{"formula": "B3HfRh", "sg": "No. 63", "xc": "ML-r2SCAN", "intraband plasma frequency [eV]": 3.63}
{"formula": "AlNiU", "sg": "No. 57", "xc": "ML-r2SCAN", "intraband plasma frequency [eV]": 1.44}